Predictions of a model fitted to DFT for real and hypothetical materials (not simulated directly)

Task: estimate the ML-r²SCAN result for monoclinic SnIr$_{5}$ [C2/m].
Answer: incompressibility 300 GPa

Task: estimate the ML-r²SCAN result for orthorhombic ordered La$_{3}$YAl$_{1.5}$Ga$_{3.5}$Cu$_{9}$ [Pmmm].
Answer: incompressibility 93 GPa

Q: What does ML-r²SCAN give for tetragonal PtNi$_{2}$Zr$_{2}$ [P4/mbm]?
A: The incompressibility is 176 GPa.

Task: estimate the ML-r²SCAN result for trigonal Sn$_{2}$Mg$_{6}$Ge [P-3m1].
Answer: incompressibility 48.7 GPa

Q: What does ML-r²SCAN give for orthorhombic W$_{6}$PbMo [Cmcm]?
A: The incompressibility is 158 GPa.

Task: estimate the ML-r²SCAN result for cubic Zn$_{4}$AgS$_{4}$F [P2$_{1}$3].
Answer: incompressibility 72 GPa

Task: estimate the ML-r2SCAN+rVV10 result for Sr2InPTe2 [Pnma].
Answer: incompressibility 37.9 GPa

Task: estimate the ML-r2SCAN+rVV10 result for orthorhombic Y$_{4}$La$_{6}$GeSbTe$_{5}$P$_{3}$ [Pmn2$_{1}$].
Answer: incompressibility 67 GPa